ML estimates for materials that may not exist (not simulated directly)

| formula | symmetry | case | method | remark | result |
|---|---|---|---|---|---|
| Rb3GeS3 | I-4, tetragonal | - | ML-r2SCAN+rVV10 | - | hole mass 2.91 m_e |
| (100) Tl2Ag2UTe4 surface | C2/m, monoclinic | - | ML-r2SCAN+rVV10 | - | surface energy 0.35 J/m2 |
| (113) TaV4Mo5 surface | P4/mmm, tetragonal | - | ML-r2SCAN meta-GGA | - | adsorption energy of H2O by r2SCAN -0.79 eV |
| Zn4ScGaO7 | P63/mmc, hexagonal | migration of the Zn interstitial, ion charge: 2, path: the easiest | ML-HSE06 on a learned potential's paths | - | migration barrier 0.76 eV |
| ZrAl2Sc | P4/mmm, tetragonal | - | ML-r2SCAN meta-GGA | - | formation energy -0.46 eV/atom |
| U3OsIrGa2 | Imm2, orthorhombic | - | ML-r2SCAN meta-GGA | - | bulk modulus 130 GPa |
| (210) Th3NaC surface | Pm-3m, cubic | - | ML-r2SCAN+rVV10 | - | work function 3.00 eV |
| RbThS2Cl | P21/m | Rb migration by the interstitial mechanism, charge: 1, path: the easiest | ML-r2SCAN+rVV10 on a learned potential's paths | - | migration barrier 0.31 eV |
| Lu2WO6 | P2/c, monoclinic | Na_Lu, under the most favorable growth conditions for the defect | ML-r2SCAN with HSE06 band edges | further charges may be stable | formation energy with Fermi level in mid gap 1.25 eV |
| Rh dissolved in Ti at 700 K | - | - | ML-r2SCAN meta-GGA | - | free energy of segregation to grain boundaries -0.51 eV |
| MgCd2Se2S | Cmc21, orthorhombic | - | ML-r2SCAN meta-GGA | - | static dielectric constant 8.4 |
| BaRhGe | P4/nmm, tetragonal | - | ML-r2SCAN+rVV10 | - | plasma frequency 2.75 eV |
| (11-22) La3Pt7Ag8 surface | P-62m, hexagonal | - | ML-r2SCAN meta-GGA | - | surface energy 1.19 J/m2 |
| K3Zn14Sn2Sb3P10 | C2, monoclinic | at a temperature of 300 K | ML-r2SCAN+rVV10 | - | isotopically pure lattice thermal conductivity 1.48 W/(m K) |
| P6/mmm NbAu2(11-20) on P-4m2 AlInAs2(001) [zincblende (100)] | - | - | ML-r2SCAN+rVV10 with HSE06 band edges | this method failed a lab check | electron barrier 0.67 eV |
| I-42m Cu2HgGeS4(110) on I4/mmm Sm2O2S(102) | - | - | ML-r2SCAN+rVV10 with HSE06 band edges | 4f levels left out | valence offset (film less substrate) 0.47 eV |
| Pt3VO8 | R-3m, rhombohedral | - | ML-r2SCAN+rVV10 | - | plasma frequency 0.94 eV |
| Fm-3m RbCl(100) on P63/mmc BN(0001) | - | - | ML-r2SCAN+rVV10 with HSE06 band edges | - | valence offset (film less substrate) -0.23 eV |
| Ba3RhSe5 | P4/mbm, tetragonal | - | ML-r2SCAN meta-GGA | - | formation energy -1.64 eV/atom |
| K2MgZnF6 | P4/mmm, tetragonal | - | ML-r2SCAN, quasi-harmonic to first order | - | mean linear thermal expansion at 300 K by r2SCAN 19.7 10⁻⁶/K |
| interface of BaHfxSn1−xO3 (x = 0.25) with BaSnO3 on Ba0.5Ca0.5HfO3(001) | - | - | an ML model of a dielectric-dependent hybrid with spin–orbit coupling | this method failed a lab check | hole barrier from the first layer into the second 0.01 eV |
| RhSbS | P213 | - | ML-r2SCAN+rVV10 | - | formation energy -0.69 eV/atom |
| amorphous Si77P12Al11 oxide | - | - | ML-r2SCAN+rVV10 | a learned potential made the glass | density 2.27 g/cm³ |
| C | P63/mmc, hexagonal | dilute limit of W doping | ML-r2SCAN+rVV10 | - | heat of solution from its element 4.81 eV |